Machine-learning estimates, not calculations

At the ML-r2SCAN+rVV10 level, P6̄m2 MoC(101̄0) on top of I4/mcm CuAl₂(110) shows a work of separation of 3.61 J/m².
At the ML-r2SCAN+rVV10 level, Fm-3m LaMg3(110) on Pnma NdRhO3(100) (remark: this method failed a lab check: work of separation) shows a work of separation of 3.84 J/m².
According to ML-r2SCAN+rVV10, Im-3m Mo(110) on P-1 In4Sn3O12(001) (remark: this method failed a lab check: work of separation) has a work of separation of 3.06 J/m².
At the ML-r2SCAN+rVV10 level, a film of Fe(110) on SiC(112̄0) (4H structure) (remark: this method failed its lab check) shows a work of separation of 3.71 J/m².
According to ML-r2SCAN+rVV10, P6/mmm HfB₂(101̄1) on top of R3̄c LaAlO₃(112̄0) (remark: this method failed a lab check: work of separation) has a work of separation of 2.02 J/m².
According to ML-r2SCAN+rVV10, Pm3̄m ZrRu(110) on top of I4̄2d ZnSnSb₂(110) (remark: this method failed a lab check: work of separation) has a work of separation of 2.17 J/m².
At the ML-r2SCAN+rVV10 level, Pm3̄m RuAl(100) on top of P4₂/mnm CoGa₃(111) shows a work of separation of 4.74 J/m².
According to ML-r2SCAN+rVV10, I4/mcm CuAl₂(101) on top of I4/mmm Ca₄Sb₂O(001) (remark: this method failed a lab check: work of separation) has a work of separation of 0.97 J/m².
According to ML-r2SCAN+rVV10, P213 PdGa(100) on R-3m NaRhO2(10-14) (remark: this method failed a lab check: work of separation) has a work of separation of 1.47 J/m².
According to ML-r2SCAN+rVV10, Cmcm NbB(010) on I4/mcm V5Si3(100) has a work of separation of 6.22 J/m².
At the ML-r2SCAN+rVV10 level, Im-3m Fe(100) on R-3 CaSnO3(10-14) (remark: this method failed a lab check: work of separation) shows a work of separation of 1.83 J/m².
According to ML-r2SCAN+rVV10, Fd3̄m LaPt₂(110) on top of Fd3̄m La₂Zr₂O₇(110) (remark: this method failed a lab check: work of separation) has a work of separation of 1.22 J/m².
At the ML-r2SCAN+rVV10 level, R3̄m RbDyS₂(112̄0) on top of P3̄m1 Nd₂O₃(011̄1) shows a work of separation of 1.18 J/m².
At the ML-r2SCAN+rVV10 level, Pm3̄n Nb₃Au(100) on top of Pca2₁ HfO₂(100) (remark: this method failed a lab check: work of separation) shows a work of separation of 2.51 J/m².
At the ML-r2SCAN+rVV10 level, Fm3̄m Ir(111) on top of P6₃mc CdSe(112̄0) (remark: this method failed a lab check: work of separation) shows a work of separation of 1.55 J/m².
According to ML-r2SCAN+rVV10, P4₂/nmc HgI₂(001) on top of Fm3̄m SrSe(100) has a work of separation of 0.33 J/m².
According to ML-r2SCAN+rVV10, I4/mcm Nb₅Ge₃(110) on top of I4̄3m Pd₁₆S₇(110) has a work of separation of 3.97 J/m².
At the ML-r2SCAN+rVV10 level, Pa-3 CuS2(100) on Pna21 BiInO3(110) (remark: this method failed a lab check: work of separation) shows a work of separation of 0.47 J/m².
At the ML-r2SCAN+rVV10 level, Pnma TiSi(001) on top of P6₃/mmc Nb₂GaC(0001) shows a work of separation of 4.04 J/m².
At the ML-r2SCAN+rVV10 level, P6₃/mmc Ti(0001) on top of R3̄m Ba₃As₂O₈(011̄2) (remark: this method failed a lab check: work of separation) shows a work of separation of 1.25 J/m².
At the ML-r2SCAN+rVV10 level, P3̄m1 SrMg₂N₂(0001) on top of Pnma BaCO₃(001) shows a work of separation of 0.71 J/m².
At the ML-r2SCAN+rVV10 level, P6₂22 TaGe₂(101̄0) on top of Aea2 Si₂CN₄(100) (remark: this method failed a lab check: work of separation) shows a work of separation of 1.97 J/m².
At the ML-r2SCAN+rVV10 level, Pnma LaInO₃(100) on top of I4mm BaSrTi₂O₆(110) [perovskite (100)] shows a work of separation of 1.61 J/m².
At the ML-r2SCAN+rVV10 level, Imma MgB₇(011) on top of Pnnm FeP₂(010) shows a work of separation of 2.47 J/m².